Estimates, from a fitted model

# ML-estimated φ [electronvolts]
SbTe3 = 4.85
SrFeSeF = 3.41
SnI3ZrNO6 = 5.39
Li0.4Pr0.6Ga6 = 4.10
NaGa3 = 3.62
Pm-3m CeO6 = 5.49
Ca3V3Fe19 = 3.39
Rb3Ba6Al6SbP10 = 2.79
Al7S10 = 5.49
La0.5Ca0.5Ir6 = 4.19
Cmcm NdSe3 = 4.96
Sr2.59La0.41Mn2O7 = 4.44
La0.7Sr0.3B6 = 2.51
LaB4.688Pt1.172 = 3.50
aluminium monoselenide (AlSe) = 5.36
R3m HCSO = 5.22
In1.75Sb0.25Te1.64Se1.36 = 5.12
ZrO1.38Se0.62 = 4.68
PdAl4 = 4.28
P0.99Sb0.01 = 4.27
Sb2Cu = 4.76
CdBi2Se4 = 5.15
Sr3BaS = 2.48
MnSi6 = 4.65
Nb2VO4 = 3.83
WPd2 = 5.08
TbSeI = 4.73
Pnma La0.96Bi0.95Y0.05O3 = 4.32